Neural-network predictions:

ML-DFT (r2SCAN) run on PbGa2O4 (Cm) (remark: without LO-TO splitting) finished: highest phonon wavenumber at q = 0 (without LO–TO splitting) = 772 cm⁻¹
ML-DFT (r2SCAN) run on hexagonal Cs2TiF6 (P63mc) (remark: without LO-TO splitting) finished: highest phonon wavenumber at q = 0 (without LO–TO splitting) = 636 cm⁻¹
ML-r2SCAN0 run on trigonal SrMgO2 (P3121) (remark: without LO-TO splitting) finished: highest phonon wavenumber at q = 0 (without LO–TO splitting) = 708 cm⁻¹
ML-DFT (r2SCAN) run on monoclinic Li11ZrP5 (Cm) (remark: without LO-TO splitting) finished: highest phonon wavenumber at q = 0 (without LO–TO splitting) = 501 cm⁻¹
ML-DFT (r2SCAN) run on Mn(RbF4)F (P4/n) (remark: without LO-TO splitting) finished: highest phonon wavenumber at q = 0 (without LO–TO splitting) = 704 cm⁻¹
ML-r2SCAN+U run on CaCrP2O7 (Immm) (remark: without LO-TO splitting) finished: highest phonon wavenumber at q = 0 (without LO–TO splitting) = 1207 cm⁻¹
ML-DFT (r2SCAN) run on monoclinic La2Be2O5 (C2/c) (remark: without LO-TO splitting) finished: highest phonon wavenumber at q = 0 (without LO–TO splitting) = 836 cm⁻¹
ML-r2SCAN0 run on triclinic Sr2Ac2(B2O5)(BO3)2 (P-1) (remark: without LO-TO splitting) finished: highest phonon wavenumber at q = 0 (without LO–TO splitting) = 1427 cm⁻¹
ML-r2SCAN+rVV10 run on Ba2SrMg3Te6 (Amm2) (remark: without LO-TO splitting) finished: highest phonon wavenumber at q = 0 (without LO–TO splitting) = 278 cm⁻¹
ML-r2SCAN+rVV10 run on Sc7Ag3Ge2Te14 (P63) (remark: without LO-TO splitting) finished: highest phonon wavenumber at q = 0 (without LO–TO splitting) = 245 cm⁻¹
ML-DFT (r2SCAN) run on Ba8SrCa7Zn8N16 (I4mm) (remark: without LO-TO splitting) finished: highest phonon wavenumber at q = 0 (without LO–TO splitting) = 693 cm⁻¹
ML-DFT (r2SCAN) run on GeAs2O4 (P42/mbc) (remark: without LO-TO splitting) finished: highest phonon wavenumber at q = 0 (without LO–TO splitting) = 769 cm⁻¹
ML-r2SCAN+rVV10 run on orthorhombic Sr2BeZrS5 (Cmc21) (remark: without LO-TO splitting) finished: highest phonon wavenumber at q = 0 (without LO–TO splitting) = 608 cm⁻¹
ML-DFT (r2SCAN) run on LiAl7O2N6 (Pmc21) (remark: without LO-TO splitting) finished: highest phonon wavenumber at q = 0 (without LO–TO splitting) = 871 cm⁻¹
ML-r2SCANh run on monoclinic BaPbHfTiS6 (P21/m) (remark: without LO-TO splitting) finished: highest phonon wavenumber at q = 0 (without LO–TO splitting) = 398 cm⁻¹
ML-DFT (r2SCAN) run on rhombohedral YPdAs (R3m) (remark: without LO-TO splitting) finished: highest phonon wavenumber at q = 0 (without LO–TO splitting) = 211 cm⁻¹
ML-r2SCAN+rVV10 run on MnPSe2Br (Pnnm) (remark: without LO-TO splitting) finished: highest phonon wavenumber at q = 0 (without LO–TO splitting) = 469 cm⁻¹
ML-DFT (r2SCAN) run on Ra4Sr2Hf5ZrO18 (Amm2) (remark: without LO-TO splitting) finished: highest phonon wavenumber at q = 0 (without LO–TO splitting) = 783 cm⁻¹
ML-DFT (r2SCAN) run on rhombohedral Sr4ZrO6 (R-3c) (remark: without LO-TO splitting) finished: highest phonon wavenumber at q = 0 (without LO–TO splitting) = 618 cm⁻¹
ML-r2SCAN+U run on Ca3V2Fe9F31 (P21) (remark: without LO-TO splitting) finished: highest phonon wavenumber at q = 0 (without LO–TO splitting) = 570 cm⁻¹
ML-DFT (r2SCAN) run on Tm2CdO2Cl4 (P-4m2) (remark: without LO-TO splitting) finished: highest phonon wavenumber at q = 0 (without LO–TO splitting) = 598 cm⁻¹
ML-r2SCAN+U run on hexagonal CoTa2O6 (P63/m) (remark: without LO-TO splitting) finished: highest phonon wavenumber at q = 0 (without LO–TO splitting) = 916 cm⁻¹
ML-DFT (r2SCAN) run on orthorhombic V2B3 (Cmcm) (remark: without LO-TO splitting) finished: highest phonon wavenumber at q = 0 (without LO–TO splitting) = 919 cm⁻¹
ML-DFT (r2SCAN) run on triclinic Y8Al7RhO24 (P-1) (remark: without LO-TO splitting) finished: highest phonon wavenumber at q = 0 (without LO–TO splitting) = 756 cm⁻¹